{"compound": "graphite/1L phosphorene contact", "method": "ML-r²SCAN+rVV10 with HSE06 band edges", "remark": "this method failed a lab check", "electron barrier [eV]": 0.74}
{"compound": "Li3Cu3Si2O8", "space_group": "I-42m", "method": "ML-r²SCAN+rVV10", "shear modulus [GPa]": 47.1}
{"compound": "Si0.8Sn0.2O2/SiGe heterojunction", "method": "ML-r²SCAN with hybrid band edges", "remark": "a learned potential made the glass; this method failed a lab check", "electron barrier [eV]": 1.80}
{"compound": "Cs8K2Sn2Br4O5", "space_group": "Pmm2", "system": "(100) surface plane", "method": "ML-DFT (r2SCAN)", "surface energy [J/m2]": 0.19}
{"compound": "Pm-3m FeCo(110) on Fm-3m PbS(100)", "method": "ML-r²SCAN+rVV10 with HSE06 band edges", "remark": "this method failed a lab check", "electron barrier [eV]": -0.10}
{"compound": "Na7TaO6", "space_group": "R3", "system": "(41-50) surface plane", "method": "ML-DFT (r2SCAN)", "surface energy [J/m2]": 0.59}
{"compound": "a-(TeO2)0.497(Nb2O5)0.242(WO3)0.261", "method": "ML-r²SCAN+rVV10", "remark": "a learned potential made the glass", "formation energy [eV/atom]": -2.06}
{"compound": "SmOs2Al2", "space_group": "I4/mmm", "method": "ML-DFT (r2SCAN)", "remark": "4f levels left out", "estimated band gap [eV]": 0.00}
{"compound": "FrEuMnSe3", "space_group": "Cmcm", "method": "ML-r²SCAN+rVV10", "energy of formation [eV/atom]": -1.52}
{"compound": "Co5Al2Si", "space_group": "Cc", "method": "ML-DFT (r2SCAN)", "bulk modulus [GPa]": 198}
{"compound": "Sn0.77Ga0.15Ge0.08O1.925 glass", "method": "ML-r²SCAN+rVV10", "remark": "a learned potential made the glass", "density [g/cm³]": 6.28}
{"compound": "Sm10EuIn8Ga16", "space_group": "Pm-3m", "method": "ML-DFT (r2SCAN)", "energy of formation [eV/atom]": -0.61}